Formula & Space group & Case & Theory & Remark & Ionization energy [eV] \\
\hline
Zn$_8$TeSe$_7$ & P$\bar{4}$m2, No. 115 & (112) surface plane & ML-r2SCAN+rVV10 & - & 5.86 \\
Ag$_2$Mg$_2$GaV$_3$O$_{12}$ & Cc, No. 9 & (010) surface plane & ML-r2SCAN meta-GGA & - & 6.47 \\
BaSrFeF$_7$ & P2$_1$/c, No. 14 & (001) surface plane & ML-r2SCAN+U & - & 7.27 \\
Ba$_3$N$_6$Se$_2$ & R$\bar{3}$, No. 148 & (02$\bar{2}$1) surface plane & ML-r2SCAN+rVV10 & - & 3.99 \\
MgSe & Pm$\bar{3}$n, No. 223 & (221) surface plane & ML-r2SCAN meta-GGA & - & 6.10 \\
K$_2$RuO$_3$ & P6$_3$/m, No. 176 & (10$\bar{1}$0) surface plane & ML-r2SCAN+U & - & 3.22 \\
LaF3 & Pnma & (011) surface & ML-r2SCAN meta-GGA & - & 8.68 \\
SbO(PO$_4$) & C2/c, No. 15 & (110) surface plane & ML-r2SCAN meta-GGA & - & 9.26 \\
C$_{24}$H$_{20}$BrNO$_3$ & P1, No. 1 & (100) surface plane & ML-r2SCAN+rVV10 & - & 5.30 \\
CaAgAlF$_6$ & P$\bar{3}$1c, No. 163 & (0001) surface plane & ML-r2SCAN meta-GGA & - & 6.22 \\
HoMoO4Cl & P-1 & (100) surface & ML-r2SCAN meta-GGA & 4f levels left out & 8.47 \\
CsTcS$_4$ & Pbcn, No. 60 & (111) surface plane & ML-r2SCAN+rVV10 & - & 5.52 \\
Ag$_2$CdGeTe$_2$Se$_2$ & C2, No. 5 & (100) surface plane & ML-r2SCAN+rVV10 & - & 5.09 \\
Mg$_2$Sb$_2$Se$_6$ & P$\bar{3}$1c, No. 163 & (0001) surface plane & ML-r2SCAN+rVV10 & - & 5.95 \\
ZnSiN$_2$ & Pca2$_1$, No. 29 & (010) surface plane & ML-r2SCAN meta-GGA & - & 5.88 \\
KNbV2O8 & Pnma & (001) surface & ML-r2SCAN meta-GGA & - & 6.99 \\
Sr$_2$Ca$_2$P$_2$O & I4/mmm, No. 139 & (001) surface plane & ML-r2SCAN+rVV10 & - & 2.87 \\
Cu2NiBr6 & C2/m & (201) surface & ML-r2SCAN+U & - & 6.66 \\
BaMgFe(PO$_4$)$_2$ & P2$_1$, No. 4 & (100) surface plane & ML-r2SCAN+U & - & 4.15 \\
Ge$_2$S & P$\bar{1}$, No. 2 & (1$\bar{1}$1) surface plane & ML-r2SCAN+U+rVV10 & - & 5.06 \\
TlPO$_2$ & Pbcm, No. 57 & (120) surface plane & ML-r2SCAN meta-GGA & - & 5.44 \\
Co$_3$GaO$_6$ & R$\bar{3}$, No. 148 & (11$\bar{2}$0) surface plane & ML-r2SCAN meta-GGA & - & 5.86 \\
Li12U2WO15 & P21 & (10-1) surface & ML-r2SCAN meta-GGA & - & 5.31 \\
BaTb$_2$Ru$_3$Se$_{10}$ & C2/c, No. 15 & (111) surface plane & ML-r2SCAN meta-GGA & 4f levels left out & 4.63 \\
SrPr$_2$Si$_2$S$_8$ & Cc, No. 9 & (33$\bar{1}$) surface plane & ML-r2SCAN+D4 & 4f levels left out & 5.85 \\
BeCaGa$_4$O$_8$ & Cmc2$_1$, No. 36 & (010) surface plane & ML-r2SCAN+U & - & 6.56 \\
LiSrP & P6$_3$/mmc, No. 194 & (10$\bar{1}$2) surface plane & ML-r2SCAN meta-GGA & - & 3.18 \\
ZnGeN$_2$ & P$\bar{6}$2m, No. 189 & (11$\bar{2}$1) surface plane & ML-r2SCAN meta-GGA & - & 5.48 \\
HfGe$_{15}$S$_{32}$ & R$\bar{3}$m, No. 166 & (02$\bar{2}$1) surface plane & ML-r2SCAN meta-GGA & - & 5.94 \\
BaCaI$_4$ & P2/m, No. 10 & (001) surface plane & ML-r2SCAN+rVV10 & - & 6.99 \\
N$_3$SiO$_5$ & P2$_1$, No. 4 & (101) surface plane & ML-r2SCAN meta-GGA & - & 7.40 \\
orthorhombic CsCdSbSe3 (130) & Cmc21 & - & ML-r2SCAN+rVV10 & - & 4.56 \\